Estimated by a model fitted to DFT

4H-silicon carbide, complex formed by a Pt atom occupying a Si lattice site and a F atom occupying a C lattice site / ML-estimated DFT-HSE06 / E_bind (neutral defects, energy released on pairing): 4.45 eV